{"compound": "Sr₂YAsO₆", "space_group": "Amm2", "method": "ML-r²SCAN", "mean lattice thermal conductivity with one isotope of each element at 300 K by the Boltzmann equation in r2SCAN [W/(m K)]": 3.7}
{"compound": "HoZnAsO", "space_group": "Fdd2", "method": "ML-r²SCAN", "mean lattice thermal conductivity with one isotope of each element at 300 K by the Boltzmann equation in r2SCAN [W/(m K)]": 3.8}
{"compound": "C₁₉H₁₄O₃", "space_group": "P1̄", "system": "T = 300 K", "method": "ML-r2SCAN+U", "isotopically pure lattice thermal conductivity [W/(m K)]": 1.54}
{"compound": "BeZnTeSe", "space_group": "R3m", "method": "ML-r2SCAN+rVV10", "mean lattice thermal conductivity with one isotope of each element at 300 K by the Boltzmann equation in r2SCAN [W/(m K)]": 28.7}
{"compound": "Cu₂PtWO₅", "space_group": "C2/m", "system": "T = 300 K", "method": "ML-r2SCAN+U", "isotopically pure lattice thermal conductivity [W/(m K)]": 3.4}
{"compound": "BaTa₂O₆", "space_group": "P6₃/mcm", "system": "T = 300 K", "method": "ML-r²SCAN", "isotopically pure lattice thermal conductivity [W/(m K)]": 3.8}
{"compound": "NaCaP", "space_group": "C2/m", "method": "ML-r²SCAN", "mean lattice thermal conductivity with one isotope of each element at 300 K by the Boltzmann equation in r2SCAN [W/(m K)]": 2.74}
{"compound": "BeFeBi₂Te₄S", "space_group": "R3̄m", "system": "temperature: 300", "method": "ML-r2SCAN+rVV10", "mean lattice thermal conductivity with one isotope of each element at 300 K by the Boltzmann equation in r2SCAN [W/(m K)]": 1.50}
{"compound": "LaY₃Te₆", "space_group": "C2", "system": "temperature: 300", "method": "ML-r²SCAN", "mean lattice thermal conductivity with one isotope of each element at 300 K by the Boltzmann equation in r2SCAN [W/(m K)]": 1.87}
{"compound": "Ba₅PtO₄", "space_group": "I4/mmm", "system": "T = 300 K", "method": "ML-r2SCAN+rVV10", "isotopically pure lattice thermal conductivity [W/(m K)]": 1.83}
{"compound": "Mg₃Sb₂", "space_group": "Pbcn", "system": "temperature: 300", "method": "ML-r²SCAN", "mean lattice thermal conductivity with one isotope of each element at 300 K by the Boltzmann equation in r2SCAN [W/(m K)]": 1.33}
{"compound": "La₂Cu₂O₅", "space_group": "C2/m", "system": "T = 300 K", "method": "ML-r²SCAN", "isotopically pure lattice thermal conductivity [W/(m K)]": 4.9}
{"compound": "Ca₂B₂S₅", "space_group": "Pbca", "method": "ML-r²SCAN", "mean lattice thermal conductivity with one isotope of each element at 300 K by the Boltzmann equation in r2SCAN [W/(m K)]": 1.22}
{"compound": "AlGaB₁₄P₁₆", "space_group": "P6₁", "method": "ML-r2SCAN+rVV10", "mean lattice thermal conductivity with one isotope of each element at 300 K by the Boltzmann equation in r2SCAN [W/(m K)]": 105}
{"compound": "MgBeMo₃O₈", "space_group": "P3m1", "system": "temperature: 300", "method": "ML-r²SCAN", "mean lattice thermal conductivity with one isotope of each element at 300 K by the Boltzmann equation in r2SCAN [W/(m K)]": 17.7}
{"compound": "Dy₅Cr(BO₃)₆", "space_group": "P3̄", "system": "T = 300 K", "method": "ML-r²SCAN", "isotopically pure lattice thermal conductivity [W/(m K)]": 4.2}
{"compound": "Li₃Tl₂RhO₆", "space_group": "C2/m", "system": "T = 300 K", "method": "ML-r²SCAN", "isotopically pure lattice thermal conductivity [W/(m K)]": 1.84}
{"compound": "Sr₂Mn₂TiO₈", "space_group": "C2/m", "system": "T = 300 K", "method": "ML-r2SCAN+U", "isotopically pure lattice thermal conductivity [W/(m K)]": 8.2}
{"compound": "CdInSbSe", "space_group": "R3m", "system": "T = 300 K", "method": "ML-r2SCAN+rVV10", "isotopically pure lattice thermal conductivity [W/(m K)]": 5.9}
{"compound": "Li₅AgAs₂", "space_group": "I4̄2d", "system": "T = 300 K", "method": "ML-r2SCAN+rVV10", "isotopically pure lattice thermal conductivity [W/(m K)]": 1.67}
{"compound": "KLiV₂P₄O₁₆", "space_group": "P2", "system": "T = 300 K", "method": "ML-r²SCAN", "isotopically pure lattice thermal conductivity [W/(m K)]": 1.52}
{"compound": "MgY₂Te₄", "space_group": "Cm", "system": "temperature: 300", "method": "ML-r²SCAN", "mean lattice thermal conductivity with one isotope of each element at 300 K by the Boltzmann equation in r2SCAN [W/(m K)]": 2.56}
{"compound": "RbBaNiBiF₁₀", "space_group": "Cc", "system": "T = 300 K", "method": "ML-r2SCAN+U", "isotopically pure lattice thermal conductivity [W/(m K)]": 0.73}
{"compound": "SrCo(AsO₄)(OH)", "space_group": "P2₁2₁2₁", "system": "T = 300 K", "method": "ML-r2SCAN+U", "isotopically pure lattice thermal conductivity [W/(m K)]": 2.15}
{"compound": "TiCF₇", "space_group": "P2₁", "system": "T = 300 K", "method": "ML-r2SCAN+U", "isotopically pure lattice thermal conductivity [W/(m K)]": 0.94}
{"compound": "Na₂CsIrO₄", "space_group": "P2/m", "system": "T = 300 K", "method": "ML-r²SCAN", "isotopically pure lattice thermal conductivity [W/(m K)]": 4.0}
{"compound": "Si₃AsP₂F₂₁", "space_group": "R3m", "system": "temperature: 300", "method": "ML-r²SCAN", "mean lattice thermal conductivity with one isotope of each element at 300 K by the Boltzmann equation in r2SCAN [W/(m K)]": 0.72}
{"compound": "Sr₂GeSb₂", "space_group": "P2₁/c", "system": "T = 300 K", "method": "ML-r²SCAN", "isotopically pure lattice thermal conductivity [W/(m K)]": 1.81}
{"compound": "Sr₃ScMoO₆", "space_group": "R3̄c", "system": "temperature: 300", "method": "ML-r²SCAN", "mean lattice thermal conductivity with one isotope of each element at 300 K by the Boltzmann equation in r2SCAN [W/(m K)]": 6.4}
{"compound": "Ca₂ScAlS₅", "space_group": "C2/c", "system": "T = 300 K", "method": "ML-r²SCAN", "isotopically pure lattice thermal conductivity [W/(m K)]": 1.63}
{"compound": "LiNdS₂", "space_group": "R3̄m", "system": "T = 300 K", "method": "ML-r2SCAN+rVV10", "isotopically pure lattice thermal conductivity [W/(m K)]": 2.15}
{"compound": "CaAg2(CO3)2", "space_group": "R-3m", "system": "at 300 K", "method": "ML-r²SCAN", "isotopically pure lattice thermal conductivity [W/(m K)]": 1.35}